TmPd4Pt2 intermetallic in P42/mnm was studied in ML-r2SCAN, where its vibrational free energy (200 K) equals -8.3 meV/atom.
trigonal Mn<sub>4</sub>Ta<sub>2</sub>O<sub>9</sub> in P-3c1, No. 165 was studied in ML-r²SCAN+U, where its vibrational free energy (200 K) equals 49.7 meV/atom.
Within ML-r2SCAN, rhombohedral CsKMgPb<sub>2</sub>O<sub>6</sub> in R-3m, No. 166 is found to have a vibrational free energy (200 K) of 34.5 meV/atom.
Within ML-r2SCAN, triclinic Cr<sub>3</sub>InHg<sub>2</sub>Se<sub>6</sub>O<sub>2</sub> in P-1, No. 2 is found to have a vibrational free energy (200 K) of 8.4 meV/atom.
orthorhombic TiHf<sub>2</sub>O<sub>6</sub> in Cmme, No. 67 was studied in ML-r2SCAN, where its vibrational free energy (200 K) equals 58.0 meV/atom.
monoclinic Rb<sub>3</sub>U<sub>2</sub>PbF<sub>18</sub> in C2/m, No. 12 was studied in ML-r²SCAN+U, where its vibrational free energy (200 K) equals 15.2 meV/atom.
Within ML-r2SCAN, Al5P3Se2S in Pmm2 is found to have a vibrational free energy (200 K) of 36.2 meV/atom.
Within ML-r2SCAN, orthorhombic BaSrTe<sub>13</sub>N<sub>13</sub> in Ama2, No. 40 is found to have a vibrational free energy (200 K) of 29.3 meV/atom.